In place of calculations or measurements, all entries below give a machine-learned model's estimate of what the named method would yield. Some random noise has been added.

Our ML-HSE estimate of the Eb for neutral defects (positive = bound) for oxygen-site chlorine adjacent to oxygen-site sulfur in C-type yttrium oxide is 0.3 eV.
The table lists the ML-HSE association energy (neutral defects, energy cost of separating the pair) for a strontium atom occupying a gallium lattice site paired with the nitrogen interstitial in zincblende GaP as 1.5 eV.
If you need the complex binding energy (positive = bound) for neutral defects for a molybdenum atom occupying a silicon lattice site neighboring a tantalum interstitial in 4H-SiC, ML-HSE gives 3.7 eV.
In this work, the binding energy (positive if they attract) (between neutral defects) for a Ni–Mn defect pair (Ni_i–Mn_i) in tetragonal SrTiO3 at the ML-HSE level is 0.6 eV.
ML-HSE puts the association energy (energy released on pairing) for neutral defects for the C_Ga–Sr_Ga pair in monoclinic Ga2O3 at about 3.9 eV.
The ML-HSE result for the binding energy E_b (energy cost of separating the pair) for neutral pair from neutral constituents of a pair made of Au incorporated on the Si sublattice and Hf incorporated on the Si sublattice (Au(Si)–Hf(Si)) in 4H-silicon carbide is 0.4 eV.
ML-HSE predicts the binding energy of the complex (energy cost of separating the pair) for neutral defects for a substitutional O impurity at the N site complexed with a substitutional P impurity at the N site (ON–PN) in c-boron nitride to be 1.13 eV.
Note on Zr on Mg's site next to interstitial Zr in MgO (Fm-3m): binding energy (positive if they attract) (between neutral defects) with ML-HSE is 2.47 eV.
ML-HSE | the (F(O) + Scᵢ) complex in sinoite (Si₂N₂O) | binding energy for neutral pair from neutral constituents (positive means attraction) | -0.3 eV
